Within ML-r2SCAN+rVV10, monoclinic HfZrSeS5 (space group Pm) is found to have a r2SCAN-BTE orientationally averaged lattice thermal conductivity at 300 K in the isotopically pure limit of 9.8 W/(m K).

Within ML-r2SCAN+rVV10, orthorhombic Sr3CdS4 (space group Cmmm) (at 300 K) is found to have a κ_lat without phonon-isotope scattering of 2.69 W/(m K).

rhombohedral Sr9Te6Mo6S17 (space group R3m) (at 300 K) was studied in ML-r2SCAN+rVV10, where its κ_lat without phonon-isotope scattering equals 0.69 W/(m K).

Within ML-r2SCAN meta-GGA, Ba2YSbO6 (space group Fm-3m) (at 300 K) is found to have a κ_lat without phonon-isotope scattering of 4.7 W/(m K).

tetragonal HgMgSn2P4 (space group I-4) (at 300 K) was studied in ML-r2SCAN meta-GGA, where its κ_lat without phonon-isotope scattering equals 5.0 W/(m K).

Within ML-r2SCAN meta-GGA, orthorhombic CaBe2O3 (space group Pbcn) is found to have a r2SCAN-BTE orientationally averaged lattice thermal conductivity at 300 K in the isotopically pure limit of 7.1 W/(m K).

rhombohedral Na2Nd2IrO7 (space group R-3c) (at 300 K) was studied in ML-r2SCAN meta-GGA, where its κ_lat without phonon-isotope scattering equals 2.38 W/(m K).

triclinic Sr3CaIn10WO22 (space group P-1) was studied in ML-r2SCAN meta-GGA, where its r2SCAN-BTE orientationally averaged lattice thermal conductivity at 300 K in the isotopically pure limit equals 3.09 W/(m K).